Machine-learning estimates, not calculations

[ML-estimated r2SCAN+rVV10] film of P-6m2 TaN(10-10) on P6_3/mmc Cd(10-11): work of separation = 1.02 J/m²
[ML-estimated r2SCAN+rVV10] Rh(111)/Ta2O5(100) stack (remark: this method failed a lab check: a work of adhesion's change between two substrates): work of separation = 1.25 J/m²
[ML-estimated r2SCAN+rVV10] film of I4/mmm In(001) on P-1 HfZrO4(001) [baddeleyite (001)] (remark: this method failed a lab check: work of separation): work of separation = 0.58 J/m²
[ML-estimated r2SCAN+rVV10] film of Fm-3m YB12(111) on Pnma MgB4(001) (remark: this method failed a lab check: work of separation): work of separation = 3.93 J/m²
[ML-estimated r2SCAN+rVV10] film of Cmcm YGe3(010) on F-43m ScPtSb(100) (remark: this method failed a lab check: work of separation): work of separation = 2.03 J/m²
[ML-estimated r2SCAN+rVV10] film of Pmmm KAuO2(010) on P4_2/mnm MgH2(100): work of separation = 0.11 J/m²
[ML-estimated r2SCAN+rVV10] film of F-43m YNiBi(110) on P2_12_12_1 Ag2GeO3(011): work of separation = 2.43 J/m²
[ML-estimated r2SCAN+rVV10] film of P6_3/mmc Tc(0001) on Fm-3m Rh2P(111): work of separation = 3.36 J/m²
[ML-estimated r2SCAN+rVV10] Cmcm HfTe5(010) on P63/mmc Nb2AlC(0001): work of separation = 2.18 J/m²
[ML-estimated r2SCAN+rVV10] P63/mmc AuSn(10-11) on Im-3m Na(100): work of separation = 1.53 J/m²
[ML-estimated r2SCAN+rVV10] film of P4_2/mnm TiO2(100) on Cmc2_1 Al4CO4(010): work of separation = 1.21 J/m²
[ML-estimated r2SCAN+rVV10] film of I4/mcm Hf2Si(101) on Fm-3m YN(100) (remark: this method failed a lab check: work of separation): work of separation = 1.47 J/m²